Calculated results with some random noise added

cubic diamond (carbon), tin–tin defect pair (Sn_C–Sn_C); approximate HSE06 (remark: Sn_C–Sn_C(+2) may not be converged); E_bind (energy cost of separating the pair) for Sn_C^0 + Sn_C^0 + 2 h⁺ → (Sn_C-Sn_C)^2+: -1.05 eV